(112)-oriented Ga2 V1 Zn1 surface [I-4m2, tetragonal] | ML-r²SCAN+rVV10 | surface energy per unit area: 1.67 J/m2
Ca7Ni12MoO32 [P1] | ML-DFT-HSE06 | optical dielectric constant: 5.28